| formula | symmetry | case | theory | remark | result |
|---|---|---|---|---|---|
| triclinic TiAl₈Si₃O₂₀ | P1, no. 1 | aluminum self-interstitial (Alᵢ), under the most favorable growth conditions for the defect | ML-r2SCAN with HSE06 band edges | further charges may be stable | formation energy (EF = Eg/2) 0.0 eV |
| monoclinic Mg₉Mn₇Se₂O₂₃ | C2/c, no. 15 | - | ML-r2SCAN+U+rVV10 | - | bulk elastic modulus 148 GPa |
| hexagonal K₃NdGaPO₇ | P6₃cm, no. 185 | - | ML-DFT-r2SCAN | - | formation enthalpy -2.5 eV/atom |
| Al0.625Ga0.375N/In0.25Al0.5625Ga0.1875N on GaN(0001) | - | - | ML-HSE06 + SOC | this method failed a lab check | conduction band step from Al₀.₆₂₅Ga₀.₃₇₅N to In₀.₂₅Al₀.₅₆₂₅Ga₀.₁₈₇₅N -0.8 eV |